Estimated by a model fitted to DFT

We ran estimated r2SCAN+rVV10 on I-42d ZnGeP2(100) covered by R-3c LaCuO3(01-12) (remark: this method failed a lab check: work of separation) and found that its work of separation is 3 J/m^2.
We ran estimated r2SCAN+rVV10 on P63/mmc Mg(0001) on P6/mmm LaZn5(10-10) and found that its work of separation is 1.8 J/m^2.
When Pm-3n Nb3Ge(111) covered by R-3m PdCoO2(01-12) is calculated with estimated r2SCAN+rVV10, the work of separation is 3.4 J/m^2.
We ran estimated r2SCAN+rVV10 on I4/m Ti4O5(001) covered by Fd-3m YPt2(111) and found that its work of separation is 2.6 J/m^2.
When P42/nmc HfO2(100) covered by Pbcn Mo2C(010) is calculated with estimated r2SCAN+rVV10 (remark: this method failed a lab check: work of separation), the work of separation is 2.3 J/m^2.
When I4/mmm Tb2O2Te(102) on P-3m1 AgScSe2(10-14) is calculated with estimated r2SCAN+rVV10, the work of separation is 1 J/m^2.
When Im-3m Nb(100) on P63/mmc WSe2(0001) is calculated with estimated r2SCAN+rVV10 (remark: this method failed a lab check: work of separation), the work of separation is 1.3 J/m^2.
We ran estimated r2SCAN+rVV10 on Pm-3m Ti3AlN(110) on Fm-3m Ac(110) and found that its work of separation is 2.7 J/m^2.
When I4/mmm NbPd3(001) covered by R-3m PdCoO2(01-15) is calculated with estimated r2SCAN+rVV10, the work of separation is 4 J/m^2.
When P4/nmm InBi(001) covered by Pm-3m LaSn3(100) is calculated with estimated r2SCAN+rVV10, the work of separation is 0.9 J/m^2.
We ran estimated r2SCAN+rVV10 on K(110) on YAlO3(001) (orthorhombic perovskite structure) (remark: this method failed a lab check: a work of adhesion's change between two substrates) and found that its work of separation is 0.6 J/m^2.
When Cmcm Hf3AlN(001) covered by Pbcn FeAl3Si2(100) is calculated with estimated r2SCAN+rVV10, the work of separation is 2.8 J/m^2.
We ran estimated r2SCAN+rVV10 on P63mc CdSe(11-20) covered by Pnma ZrGe(001) (remark: this method failed a lab check: work of separation) and found that its work of separation is 0.9 J/m^2.
When Im-3 IrP3(110) covered by Pnma LaInO3(001) is calculated with estimated r2SCAN+rVV10, the work of separation is 1.3 J/m^2.
We ran estimated r2SCAN+rVV10 on Pmc21 AlInN2(100) [wurtzite (11-20)] covered by Fm-3m Pd(110) (remark: this method failed a lab check: work of separation) and found that its work of separation is 2.5 J/m^2.
When P63mc CdS(10-10) covered by C2/m CoGe(001) is calculated with estimated r2SCAN+rVV10 (remark: this method failed a lab check: work of separation), the work of separation is 1.5 J/m^2.